Rough figures, taken from calculations and perturbed at random

| Crystal | System | Method | Remark | Migration energy (E<sub>m</sub>) for three-dimensional transport [eV] |
|---|---|---|---|---|
| 3C-SiC | interstitial vanadium diffusion, q=0, unpaired electrons: 5 | approximate HSE06 hybrid DFT | In r2SCAN, at the highest saddle, a mostly filled level lies 0.13 eV above the host's conduction edge, so with that method's gap the defect may not hold this charge there; If the spin changes on the way, to 3 unpaired electrons, the barrier in r2SCAN could be as low as 2.88 eV; If the spin changes on the way, to 3 unpaired electrons, the barrier in HSE06 could be as low as 2.90 eV; If the spin changes on the way, to 1 unpaired electrons, the barrier in r2SCAN in the smaller cell could be as low as 3.09 eV | 3.37 |